Machine-learning estimates, not calculations

surrogate r²SCAN+rVV10 predicts that the Pnma IrSi(101)/P4₂/mnm CrO₂(110) interface has a work per unit area to separate the interface into two free surfaces of 1.93 J/m². surrogate r²SCAN+rVV10 gives the P4₂/mnm MoO₂(001)/P4/mbm KAlF₄(001) interface (remark: this method failed a lab check: work of separation) a work per unit area to separate the interface into two free surfaces of 0.33 J/m².